A machine-learned model estimated all of the following values to approximate the stated functional; they are not calculations or measurements. Some random noise has been added.

[ML-predicted HSE06] The pair dissociation energy (energy needed to split the neutral pair into isolated neutral defects) for a pair of adjacent defects in wurtzite BeO comprising Cd substituting for Be and Zn at an interstitial site is 0.8 eV.
The neutral-pair binding energy (positive when the pair is more stable than its separate neutral parts) obtained with ML-predicted HSE06 for a single Hf atom replacing Ga and the Pd interstitial in adjacent positions in the wurtzite GaN lattice is about 1.2 eV.
The predicted binding energy for an interstitial Au atom next to the B interstitial in SiO2 (remark: all defects neutral), using ML-predicted HSE06, is 3.32 eV.
The value we adopt for the ML-predicted HSE06 defect-defect binding energy of the Pt_i defect immediately neighbouring Fe occupying one Mo site in bulk 2H-MoS2 (remark: all defects neutral) is 1.1 eV.
The binding energy (drop in energy from two distant neutral defects to one neutral pair) obtained with ML-predicted HSE06 for zinc-blende BAs with interstitial Mn sitting right next to P occupying one As site is 0.9 eV.
Entry for substitutional F on the N site and a single Ru atom replacing B side by side in BN (F-43m) (remark: all defects neutral): ML-predicted HSE06 pairwise binding energy = about 0.6 eV.
Question: For O at an interstitial site and Sc substituting for Si side by side in 4H-SiC (remark: all defects neutral), what is the defect-defect binding energy in ML-predicted HSE06? Answer: about 1.1 eV.
At the ML-predicted HSE06 level, the pair binding energy (neutral charge states, negative if unbound) for a pair of adjacent defects in bulk 2H-WSe2 comprising the Na_i defect and the P-on-W substitution is 1.1 eV.
If ML-predicted HSE06 is used for an extra Cr atom between lattice sites directly beside substitutional Ba on the B site in BN (F-43m), the resulting pair binding energy (energy of the isolated neutral defects minus that of the neutral pair) is about 5.4 eV.
The ML-predicted HSE06 prediction for the neutral-pair binding energy of bixbyite In2O3 with a vacancy on the In sublattice sitting right next to one Ru atom in place of a host In atom is 2.2 eV.
ML-predicted HSE06 pairing energy (isolated neutral defects minus neutral pair, positive if bound) for the nearest-neighbour configuration of Ti on the Si sublattice and one Cu atom in an interstitial position in HfSiO4: about 1.5 eV.
If ML-predicted HSE06 is used for Mo at a site normally held by Hf next to one Na atom in an interstitial position in monoclinic HfO2, the resulting pair dissociation energy (energy needed to split the neutral pair into isolated neutral defects) is about 4.3 eV.
